Surrogate-model predictions

| compound | functional | remark | interfacial work of separation [J/m2] |
|---|---|---|---|
| monoclinic Te2O5(001) covered by body-centered tetragonal In(001) | ML-r²SCAN+rVV10 | this method failed a lab check: work of separation | 0.84 |
| tetragonal BaSrTi2O6(110) [perovskite (100)] covered by fluorite-type NiSi2(110) | ML-r²SCAN+rVV10 | this method failed a lab check: work of separation | 1.11 |
| B2 ErMg(111) covered by hexagonal NiSb(0001) | ML-r²SCAN+rVV10 | - | 3.23 |
| P63/mmc Re(0001) on Fd-3m LaPt2(110) | ML-r²SCAN+rVV10 | - | 3.41 |
| tetragonal LaCuOSe(100) covered by half-Heusler LiAlSi(110) | ML-r²SCAN+rVV10 | - | 1.13 |
| c-BN(110) covered by cubic ScAuSn(100) | ML-r²SCAN+rVV10 | - | 0.73 |
| Fm-3m Co(111) on P3221 SiO2(10-10) | ML-r²SCAN+rVV10 | this method failed a lab check: work of separation | 2.57 |
| Au(001) in contact with MoN(10−10) | ML-r²SCAN+rVV10 | this method has passed no lab check, and failed one on pairs that react | 1.81 |
| tetragonal Cu2ZnSnSe4(100) covered by bcc Mo(100) | ML-r²SCAN+rVV10 | this method failed a lab check: work of separation | 3.17 |
| P42/mnm MoO2(100) on I41md NbAs(001) | ML-r²SCAN+rVV10 | - | 3.1 |
| orthorhombic Sr3As4(110) covered by cubic LaRh2(100) | ML-r²SCAN+rVV10 | this method failed a lab check: work of separation | 1.92 |
| cubic MgAu(100) covered by cubic Ir(111) | ML-r²SCAN+rVV10 | - | 3.6 |
| Pnma SrRuO3(010) on Pnnm CrB4(101) | ML-r²SCAN+rVV10 | - | 3.35 |
| cubic Rb3AuO(110) covered by tetragonal BaSrTi2O6(100) [perovskite (110)] | ML-r²SCAN+rVV10 | - | 0.67 |
| γ-Bi2MoO6(110) covered by fcc Pt(100) | ML-r²SCAN+rVV10 | this method failed a lab check: work of separation | 1.2 |
| cubic K2O(111) covered by orthorhombic Ag3AsS4(010) | ML-r²SCAN+rVV10 | - | 0.39 |